Neural-network predictions for real and hypothetical materials (not simulated directly)

Ga<sub>0.0625</sub>In<sub>0.9375</sub>As–In<sub>0.4375</sub>Ga<sub>0.5625</sub>As<sub>0.4375</sub>P<sub>0.5625</sub> heterointerface, coherently strained to (001)-oriented In<sub>0.625</sub>Al<sub>0.375</sub>As by ML-HSE06 + SOC (remark: this method failed a lab check) → valence-band offset (In<sub>0.9375</sub>Ga<sub>0.0625</sub>As minus In<sub>0.4375</sub>Ga<sub>0.5625</sub>As<sub>0.4375</sub>P<sub>0.5625</sub>) 0.16 eV
In0.375Ga0.625As/GaAs on In0.25Ga0.75As(110) by ML-HSE06 + SOC (remark: this method failed a lab check) → valence-band offset (In<sub>0.375</sub>Ga<sub>0.625</sub>As minus GaAs) 0.02 eV